Calculated results with some random noise added

{"compound": "α-Al2O3", "system": "nearest-neighbour pair of H at an interstitial site and Ti on the Al sublattice", "method": "approximate HSE06", "binding energy with the Fermi level at the valence band's top [eV]": -0.39}
{"compound": "HfZrO4", "space_group": "Pc", "system": "one La atom in place of a host Hf atom as a nearest neighbour of substitutional Sr on the Hf site, an ordered alloy", "method": "approximate HSE06", "remark": "the host may rearrange around La_Hf–Sr_Hf(+1)", "transition level above valence band (+1/0) [eV]": 1.03}
{"compound": "Si", "space_group": "Fd-3m", "system": "Te migration by the vacancy mechanism, diamond-cubic, on Si's site, paired with a vacancy of Si, charge 0, unpaired electrons: 2", "method": "approximate r2SCAN", "remark": "If the spin changes on the way, to 0 unpaired electrons, the barrier in r2SCAN could be as low as 1.95 eV; If the spin changes on the way, to 0 unpaired electrons, the barrier in HSE06 could be as low as 1.97 eV", "kinetic barrier to long-range diffusion (in all three dimensions) [eV]": 2.07}
{"compound": "wurtzite GaN", "space_group": "P63mc", "system": "P in place of one N atom beside Fe on the Ga site", "method": "approximate HSE06", "binding energy evaluated at mid-gap [eV]": 0.31}